## Co–Si glass (65 at.% Co and 35 at.% Si)
ML-r2SCAN results
remark: a learned potential made the glass
density: 7.30 g/cm³

## amorphous La67Hf20Bi13 oxide
ML-r²SCAN+rVV10 results
remark: a learned potential made the glass
density: 7.16 g/cm³

## amorphous Ge–Te–Se (28 at.% Ge, 21 at.% Te and 51 at.% Se)
ML-r²SCAN+rVV10 results
remark: a learned potential made the glass
density: 4.52 g/cm³

## amorphous WHfSnOx (W:Hf:Sn = 38:33:29)
ML-r²SCAN+rVV10 results
remark: a learned potential made the glass
density: 6.90 g/cm³